Formula & Space group & System & Functional & Remark & Result \\
\hline
P63/mmc Sr(0001) on P-3m1 Ba3MgNb2O9(01-11), fit 3 & - & - & ML-r²SCAN+rVV10 & this method failed a lab check & interface separation energy 1.72 J/m² \\
amorphous Si$_{0.53}$Se$_{0.39}$Te$_{0.08}$ & - & - & ML-r²SCAN & a learned potential made the glass & low-frequency dielectric constant 8.8 \\
MgZnO$_2$ & P3m1 & H$_\text{i}$ & ML-HSE & further charges may be stable & transition level ε(+1/0) measured from the VBM 3.43 eV \\
(001) Fe$_3$Rh$_4$ surface & C2/m & - & ML-r²SCAN & - & E$_{vac}$ − E$_F$ 4.49 eV \\
amorphous hafnium scandium oxynitride (Hf$_{0.68}$Sc$_{0.32}$O$_{1.205}$N$_{0.423}$) & - & - & ML-r²SCAN & a learned potential made the glass & low-frequency dielectric constant 22.6 \\
SrCa$_2$LaCu & P4/mmm & - & ML-r²SCAN & - & estimated band gap E$_g$ 0.00 eV \\
MgS$_{0.25}$Se$_{0.625}$Te$_{0.125}$–Al$_{0.625}$Ga$_{0.375}$As$_{0.4375}$Sb$_{0.5625}$ heterointerface (substrate: AlAs$_{0.3125}$Sb$_{0.6875}$(001)) & - & - & ML-HSE06+SOC & this method failed a lab check & ΔE$_v$ (MgS$_{0.25}$Se$_{0.625}$Te$_{0.125}$ relative to Al$_{0.625}$Ga$_{0.375}$As$_{0.4375}$Sb$_{0.5625}$) -1.75 eV \\
TaNb$_3$Al$_2$MoRu$_2$ & P4/mbm & - & ML-r²SCAN & - & plasma frequency ω$_p$ 2.93 eV \\
SmZr$_6$TaO$_{16}$ & P1 & - & ML-r²SCAN & - & modulus of rigidity 84 GPa \\
(10$\bar{1}$2) Rb$_2$Y$_2$As$_2$O surface & P6$_3$/mmc & - & ML-r²SCAN+rVV10 & - & IP 2.54 eV \\
Ag$_2$B$_2$SeS$_3$ & C2 & - & ML-r²SCAN & - & E$_f$ -0.26 eV atom⁻¹ \\
LaScSe$_3$ & Pnma & for T = 300 K & ML-r²SCAN+rVV10 & - & isotopically pure lattice thermal conductivity 2.00 W/m-K \\
LaIr2 on Si(001), with segregated Te & - & - & ML-r²SCAN with HSE06 band edges & this method failed a lab check & Schottky barrier to the conduction band 0.42 eV \\
amorphous Ge82Nb13Al5 oxide & - & - & ML-r²SCAN+rVV10 & a learned potential made the glass & elastic modulus 46.0 GPa \\
CaAl$_2$O$_3$ & P$\bar{3}$m1 & - & ML-r²SCAN+U & - & modulus of rigidity 83 GPa \\
Ti$_2$V$_2$O$_7$ & P$\bar{1}$ & - & ML-r²SCAN+U & - & B$_0$ 187 GPa \\
ZnInCl$_3$ & P1 & - & ML-r²SCAN+rVV10 & - & modulus of rigidity 6.0 GPa \\
AgZnAl6 & Amm2 & - & ML-r²SCAN & - & estimated band gap E$_g$ 0.00 eV \\
Hf$_7$Ti$_7$Si$_2$O$_{32}$ & Cmcm & - & ML-r²SCAN & - & orientation-averaged linear expansion coefficient α(300 K) 4.3 10⁻⁶/K \\
monolayer Sb$_2$Te$_3$ in contact with Ti(0001) & - & - & ML-r²SCAN+rVV10 & - & work of separation without relaxation 4.03 J/m² \\
amorphous S$_{0.51}$As$_{0.27}$Ga$_{0.13}$Ge$_{0.09}$ & - & - & an ML model of a learned potential & - & mass density 3.38 g/cm3 \\
Zr2Cu on H-terminated diamond(110) & - & - & ML-r²SCAN with HSE06 band edges & this method failed a lab check & Schottky barrier to the conduction band 4.63 eV \\
ZnCoAlO$_4$ & P4$_1$22 & - & ML-r²SCAN+rVV10 & - & conduction-band effective mass 1.51 m_e \\
CsCo$_4$Mo$_3$Rh$_6$ & P4/nmm & - & ML-r²SCAN & - & B$_0$ 88 GPa \\
HfH2 on InP(110) & - & - & ML-r²SCAN with HSE06 band edges & this method failed a lab check & Schottky barrier to the conduction band 0.22 eV \\
interface between Ir(001) and LiCl(110) (rock salt structure) & - & - & ML-r²SCAN+rVV10 with HSE06 band edges & - & Schottky barrier to the conduction band 4.06 eV \\
amorphous silicon aluminum boron oxynitride (Si$_{0.51}$Al$_{0.27}$B$_{0.22}$O$_{1.504}$N$_{0.167}$) & - & - & ML-r²SCAN & a learned potential made the glass & low-frequency dielectric constant 4.88 \\
amorphous Be$_{0.8}$Si$_{0.2}$O$_{1.2}$ on a monolayer MoSe$_2$ substrate & - & - & ML-r²SCAN with hybrid band edges & a learned potential made the glass; this method failed a lab check & ΔE$_c$ (Be$_{0.8}$Si$_{0.2}$O$_{1.2}$ relative to MoSe$_2$) 3.00 eV \\
Si(001)/Ca$_2$N interface, with segregated Pt & - & - & ML-r²SCAN with HSE06 band edges & this method failed a lab check & Schottky barrier to the conduction band 0.51 eV \\
(0001) Cu$_{54}$Au$_{11}$ surface & P$\bar{6}$ & - & ML-r²SCAN & - & E$_{ads}$(H) from r2SCAN -0.34 eV \\
two-layer Ni$_2$PS$_2$ & - & - & ML-r²SCAN+rVV10 & this method failed a lab check & separation work 0.382 J/m² \\
Ia$\bar{3}$ AgSbF$_6$(110)/F$\bar{4}$3m GaN(110) & - & - & ML-r²SCAN+rVV10 & this method failed a lab check & interface separation energy 1.03 J/m² \\